Estimated by a model fitted to DFT

Formula; Symmetry; System; Method; Remark; Result
baddeleyite-type HfO2; -; Ta–Nb defect pair (Ta(Hf)–Nb(Hf)); estimated HSE06; shallow levels aren't counted; charge-state transition level (0/-1) referenced to the VBM 4.75 eV
3C-CSi; F-43m, #216; S–Be defect pair (S(C)–Be(Si)); surrogate HSE06; -; complex binding energy for neutral defects (positive = bound) 5.94 eV
zinc-blende SeZn; -; migration of the Ge interstitial, -2 charge state; ML-estimated r²SCAN; -; migration barrier 0.84 eV
wurtzite OZn; -; migration of the Ge(Zn)–v(Zn) pair, neutral; ML-predicted r²SCAN; -; migration barrier 1.89 eV
wurtzite GaN; P63mc; C on Ga's site next to Na on Ga's site; ML-estimated HSE06; -; complex binding energy for (C(Ga)–Na(Ga))^× from C(Ga)^• + Na(Ga)′ (positive = bound) 1.86 eV
monoclinic ZrO2; P21/c; Zn on Zr's site next to interstitial O; estimated HSE06; shallow levels aren't counted; charge-state transition level (+2/+1) under the CBM 4.37 eV
zinc-blende AlAs; -; migration of the Zr interstitial, +1 charge state; ML-estimated HSE06; -; migration barrier 2.21 eV
zinc-blende InP; -; Y–Mg defect pair (Y(In)–Mg(In)); ML-predicted HSE06; -; complex binding energy for Fermi energy at mid-gap (positive = bound) 0 eV
tetragonal GeO2; -; Sb–Ca defect pair (Sb(Ge)–Ca(Ge)); ML-predicted HSE06; -; complex binding energy for (Ca(Ge)–Sb(Ge))^× from Ca(Ge)′ + Sb(Ge)^• (positive = bound) 0.59 eV
GaInO4Zn; P2/m, #10; Mg–Ba defect pair (Mg(Zn)–Ba(Zn)), atomically ordered alloy; estimated HSE06; -; complex binding energy for (Ba(Zn)–Mg(Zn))^•• from Ba(Zn)^•• + Mg(Zn)^× (positive = bound) 0.1 eV
zinc-blende TeZn; -; migration of the La(Zn)–v(Zn) pair, -1 charge state; estimated r²SCAN; -; migration barrier 1.67 eV
monoclinic Ga2O3; -; Na–Ag defect pair (Na(i)–Ag(Ga)); ML-predicted HSE06; -; complex binding energy for neutral defects (positive = bound) 3.46 eV
theta-Al2O3; C2/m; interstitial Be next to interstitial H; ML-HSE06; -; complex binding energy for Fermi energy at the conduction band edge (positive = bound) 0.34 eV
wurtzite AlN; P63mc, #186; Si–Ge defect pair (Si(N)–Ge(Al)); estimated HSE06; -; complex binding energy for Fermi energy at the valence band edge (positive = bound) -1.01 eV
cubic O3Sc2; Ia-3, #206; H–Co defect pair (H(i)–Co(i)); estimated HSE06; -; complex binding energy for (Co(i)–H(i))^•• from Co(i)^• + H(i)^• (positive = bound) -0.01 eV
BN; F-43m, #216; H–Cl defect pair (H(i)–Cl(i)); ML-predicted HSE06; shallow levels aren't counted; charge-state transition level (+2/+1) referenced to the VBM 2.52 eV